At the ML-HSE06 level, Sr$_2$MoO$_5$ (strontium molybdenum oxide) (Pnma) shows a high-frequency polarizability α$_∞$ of 12.9 Å³ per formula unit.
At the ML-r2SCAN level, TaZn$_7$Ag$_7$Hg$_7$S$_6$O$_{14}$ (Pc) shows a high-frequency polarizability α$_∞$ of 56.5 Å³ per formula unit.
According to ML-r2SCAN, Ba$_3$Pb$_2$(BO$_3$)$_3$F (C222$_1$) has a high-frequency polarizability α$_∞$ of 30.8 Å³ per formula unit.
According to ML-HSE06, La$_3$NbO$_7$ (lanthanum niobium oxide) (Cmmm) has a high-frequency polarizability α$_∞$ of 21.0 Å³ per formula unit.
At the ML-r2SCAN level, MgAl2SiP4 (P-42m) shows a high-frequency polarizability α$_∞$ of 26.8 Å³ per formula unit.
According to ML-HSE06, Ba$_3$CaGeWO$_9$ (P2$_1$/m) has a high-frequency polarizability α$_∞$ of 26.0 Å³ per formula unit.
According to ML-r2SCAN, GaAlSe$_3$ (gallium aluminum selenide) (C2/m) has a high-frequency polarizability α$_∞$ of 19.0 Å³ per formula unit.
At the ML-r2SCAN and r2SCAN+rVV10 level, Bi$_2$TeSe$_2$ (R3m) shows a high-frequency polarizability α$_∞$ of 32.3 Å³ per formula unit.
According to ML-HSE06, WCdON2 (#1) has a high-frequency polarizability α$_∞$ of 10.3 Å³ per formula unit.
At the ML-r2SCAN and r2SCAN+rVV10 level, Zn$_2$As$_2$S$_6$ (C2/m) shows a high-frequency polarizability α$_∞$ of 20.8 Å³ per formula unit.
According to ML-r2SCAN, Ba$_2$Mg$_2$O$_2$TeSe (P3m1) has a high-frequency polarizability α$_∞$ of 25.0 Å³ per formula unit.
According to ML-HSE06, Ge$_7$TePb$_4$O$_{16}$ (P$\bar{1}$) has a high-frequency polarizability α$_∞$ of 51.1 Å³ per formula unit.
According to ML-HSE06, Cs$_2$GeF$_6$ (P2$_1$/c) has a high-frequency polarizability α$_∞$ of 10.2 Å³ per formula unit.
According to ML-HSE06, Rb3Ba3Y3SnS11 (I-4m2) has a high-frequency polarizability α$_∞$ of 71 Å³ per formula unit.
At the ML-HSE06 level, Zn$_2$AlAsO$_6$ (C2/c) shows a high-frequency polarizability α$_∞$ of 10.8 Å³ per formula unit.
At the ML-HSE06 level, Zn$_3$PoO$_6$ (R3) shows a high-frequency polarizability α$_∞$ of 15.1 Å³ per formula unit.
At the ML-r2SCAN level, Ag$_2$In$_2$SnS$_6$ (silver indium tin sulfide) (Cc) shows a high-frequency polarizability α$_∞$ of 42.1 Å³ per formula unit.
At the ML-HSE06 level, BaAg$_6$Cl$_8$ (barium silver chloride) (R$\bar{3}$) shows a high-frequency polarizability α$_∞$ of 40.1 Å³ per formula unit.
At the ML-r2SCAN and PBEsol+U level, Cs3TlCd6S8 (P2/c) shows a high-frequency polarizability α$_∞$ of 61.4 Å³ per formula unit.
According to ML-HSE06, SrGa$_2$B$_2$O$_7$ (Cmcm) has a high-frequency polarizability α$_∞$ of 13.1 Å³ per formula unit.
At the ML-r2SCAN+U and HSE06 level, SrNiP2O7 (P-1) shows a high-frequency polarizability α$_∞$ of 11.9 Å³ per formula unit.
At the ML-HSE06 level, CsBaHPbF6 (P-1) shows a high-frequency polarizability α$_∞$ of 13.5 Å³ per formula unit.
According to ML-r2SCAN and PBEsol+U, Sr$_3$Mn$_2$Ca$_2$O$_5$S$_2$ (I4/mmm) has a high-frequency polarizability α$_∞$ of 30.0 Å³ per formula unit.
At the ML-r2SCAN level, CuSr$_2$InS$_4$ (copper strontium indium sulfide) (I$\bar{4}$2m) shows a high-frequency polarizability α$_∞$ of 28.2 Å³ per formula unit.
At the ML-r2SCAN+U and HSE06 level, Ti9Ni21OsO34 (C2/c) shows a high-frequency polarizability α$_∞$ of 50.6 Å³ per formula unit.
At the ML-HSE06 level, SrMg$_8$V$_3$O$_{15}$ (strontium magnesium vanadium oxide) (Cmc2$_1$) shows a high-frequency polarizability α$_∞$ of 30.0 Å³ per formula unit.
At the ML-HSE06 level, Sr$_5$Ga$_3$F$_{19}$ (strontium gallium fluoride) (I4/m) shows a high-frequency polarizability α$_∞$ of 25.3 Å³ per formula unit.
According to ML-r2SCAN, La$_3$WO$_6$(GaO$_3$) (P6$_3$) has a high-frequency polarizability α$_∞$ of 25.9 Å³ per formula unit.
At the ML-HSE06 level, NbNiTaO6 (#102) shows a high-frequency polarizability α$_∞$ of 13.9 Å³ per formula unit.
According to ML-r2SCAN and HSE06, NaY2PuO6 (P21/c) has a high-frequency polarizability α$_∞$ of 16.3 Å³ per formula unit.
According to ML-r2SCAN+U and HSE06, KCeF$_4$ (potassium cerium fluoride) (Pnma) has a high-frequency polarizability α$_∞$ of 6.8 Å³ per formula unit.
At the ML-HSE06 level, Tl$_2$Mo$_3$O$_{12}$ (thallium molybdenum oxide) (R$\bar{3}$) shows a high-frequency polarizability α$_∞$ of 33.2 Å³ per formula unit.